{"formula": "Ag₄Mg", "sg": "P4/mmm", "xc": "ML-DFT-r2SCAN", "DOS at EF [per eV per atom]": 0.271}